amorphous Si48Y38Sc9Al5 oxide was studied in ML-DFT-HSE06 (remark: a learned potential made the glass), where its predicted E_g (with band tails) equals 5.73 eV.

Within ML-DFT-HSE06, amorphous Sb21Tl7Te59Se13 (remark: a learned potential made the glass) is found to have a predicted bandgap without tail states of 1.21 eV.

Within ML-DFT-HSE06, amorphous Mg50Sc50 oxide (remark: a learned potential made the glass) is found to have a predicted E_g (with band tails) of 4.80 eV.

Within ML-DFT-HSE06, amorphous 95.3SiO2–4.7La2O3 (mol%) (remark: a learned potential made the glass) is found to have a predicted E_g (with band tails) of 6.06 eV.

a-Ge41Te47Se12 was studied in ML-r2SCAN+D3 (remark: a learned potential made the glass), where its predicted bandgap without tail states equals 0.99 eV.

amorphous Al68Mg32 oxynitride with 8% N was studied in ML-DFT-HSE06 (remark: a learned potential made the glass), where its predicted E_g (with band tails) equals 4.18 eV.

Within ML-r2SCAN+D3, amorphous As27S73 (remark: a learned potential made the glass) is found to have a predicted bandgap without tail states of 2.16 eV.

a-Ge22As15Se63 was studied in ML-DFT-HSE06 (remark: a learned potential made the glass), where its predicted bandgap without tail states equals 2.29 eV.

Within ML-DFT-HSE06, a-Si41As17Se26Mn16 (remark: a learned potential made the glass) is found to have a predicted bandgap without tail states of 2.29 eV.

amorphous 63SiO2–30SrO–7TiO2 (mol%) was studied in ML-DFT-r2SCAN (remark: a learned potential made the glass), where its predicted E_g (with band tails) equals 3.44 eV.

a-Si18S68Te14 was studied in ML-DFT-HSE06 (remark: a learned potential made the glass), where its predicted bandgap without tail states equals 2.46 eV.

Within ML-r2SCAN+D3, a-As30Ge23Te24Se23 (remark: a learned potential made the glass) is found to have a predicted bandgap without tail states of 1.21 eV.

a-Si0.89Y0.11O1.538N0.271 was studied in ML-DFT-HSE06 (remark: a learned potential made the glass), where its predicted E_g (with band tails) equals 4.91 eV.

amorphous 44.1Al2O3–33.1SiO2–13.4Sc2O3–9.4MgO (mol%) was studied in ML-DFT-r2SCAN (remark: a learned potential made the glass), where its predicted E_g (with band tails) equals 4.28 eV.

amorphous 48.9SiO2–40TiO2–8.3Al2O3–2.8Sc2O3 (mol%) was studied in ML-DFT-r2SCAN (remark: a learned potential made the glass), where its predicted E_g (with band tails) equals 3.13 eV.

amorphous 75SiO2–14.4Al2O3–10.6Sc2O3 (mol%) was studied in ML-DFT-r2SCAN (remark: a learned potential made the glass), where its predicted E_g (with band tails) equals 4.35 eV.

a-As47Ga29S24 was studied in ML-DFT-HSE06 (remark: a learned potential made the glass), where its predicted bandgap without tail states equals 2.10 eV.

Within ML-DFT-r2SCAN, a-Mg0.34Al0.3Si0.26Ti0.1O0.954N0.371 (remark: a learned potential made the glass) is found to have a predicted E_g (with band tails) of 2.61 eV.

Within ML-DFT-HSE06, amorphous Sb7Ga19S74 (remark: a learned potential made the glass) is found to have a predicted bandgap without tail states of 2.03 eV.

amorphous Si72Al24Y4 oxynitride with 20% N was studied in ML-DFT-r2SCAN (remark: a learned potential made the glass), where its predicted E_g (with band tails) equals 3.85 eV.

amorphous Ti72Ga28 oxynitride with 40% N was studied in ML-DFT-HSE06 (remark: a learned potential made the glass), where its predicted E_g (with band tails) equals 2.83 eV.

Within ML-DFT-HSE06, amorphous Ta64Si30Y6 oxide (remark: a learned potential made the glass) is found to have a predicted E_g (with band tails) of 4.85 eV.

Within ML-DFT-r2SCAN, amorphous 53.2Al2O3–30.3Sc2O3–16.5SiO2 (mol%) (remark: a learned potential made the glass) is found to have a predicted E_g (with band tails) of 4.21 eV.

amorphous 67Ga2O3–33Al2O3 (mol%) was studied in ML-DFT-r2SCAN (remark: a learned potential made the glass), where its predicted E_g (with band tails) equals 3.36 eV.